ML-r²SCAN predicts that C₄H₁₀N₂O [P2₁/c] has an effective hole mass of 8 m0.